Estimates from a network trained on simulations for known or invented materials (not simulated directly).

Ca-Au-Mg compound Ca2Au6Mg3 (No. 167) by ML-r²SCAN -> predicted VBM–CBM gap 0.00 eV
titanium indium nitride Ti2InN (No. 160) by ML-r²SCAN -> predicted VBM–CBM gap 0.00 eV
calcium lithium antimonide Ca5Li2Sb (No. 140) by ML-r²SCAN -> predicted VBM–CBM gap 0.00 eV
ThTeSe (Pnma) by ML-r2SCAN+rVV10 -> predicted VBM–CBM gap 0.38 eV